crystal & symmetry & system & theory & result \\
\hline
ZrNbAl2 & Pnma & (101) surface & an ML model of the study of adsorption in HSE06 (starting from r2SCAN+rVV10's structures) & E_ads of CO (HSE06) -2.51 eV \\
Po5C4O2 & #12 & (001) face & ML-BEEF-vdW, on RPBE's structures & BEEF-vdW hydrogen adsorption energy E_ads 0.33 eV \\
Hg2In2Se & #166 & (10-17) face & ML-r²SCAN & Cl adsorption energy (r2SCAN) -0.82 eV \\
Cu2MnTe2 & #216 & (110) face & ML-RPBE & hydrogen adsorption energy calculated with the RPBE functional 0.59 eV \\
Hg4Zn3BeSe8 & #12 & (110) face & an ML model of the study of adsorption in HSE06 (starting from r2SCAN+rVV10's structures) & HSE06-calculated hydrogen adsorption energy ΔE_H 0.92 eV \\
Li3PrAs2 & #164 & (0001) face & an ML model of the study of adsorption in HSE06 (starting from r2SCAN's structures) & HSE06-calculated oxygen adsorption energy ΔE_O 0.57 eV \\
BiNi7S16 & #148 & (01-12) face & an ML model of the study of adsorption in HSE06 (starting from r2SCAN's structures) & E_ads of CO (HSE06) -0.69 eV \\
V5Ru6Ge & #10 & (10-1) face & ML-RPBE & energy of adsorption of OH (GGA-RPBE) -1.21 eV \\